Estimates, from a fitted model

# ML-estimated band gap energy [eV]; ML-estimated total thermal conductivity [W/(m K)]; ML-estimated bulk modulus K [GPa]; ML-estimated θ_D [kelvin]
AgNbO₇S₂: 3.01 1.39 37 326
FeGaO₁₂Zn₉: 3.00 8.6 150 444
AlSbSe₉Tb₄: 1.53 0.60 59 229
Tl₀.₉₅K₀.₀₅PPbS₄: 2.27 0.63 23 167
Ga1.9Sn0.1O3: 4.92 7.3 180 543
Na₂In₂SiS₅.₈₅Se₀.₁₅: 3.25 1.22 26 226
AlB0.08Cs3P1.92: 1.59 0.66 17 135
Ta₀.₃₇Hf₀.₆₃N₀.₅O₁.₅: 2.47 3.95 220 445
Rb3MoBrO4: 4.38 0.99 22 188
PbAsO₂Cl₀.₉₅Br₀.₀₅: 3.15 0.82 45 214
Ba₂EuO₆W: 1.88 1.78 120 322
Ni₀.₄Co₀.₆Sb₂O₄ [P4₂/mbc, tetragonal]: 2.38 2.09 60 270
EuOPZn: 1.20 2.87 75 312
Mn₀.₂Hg₀.₈Se: 0.74 0.85 49 146
KTaCl₅.₇Br₀.₃: 3.30 0.66 11 137
ordered Na₀.₅Li₀.₅AsSe₂: 1.53 0.91 23 200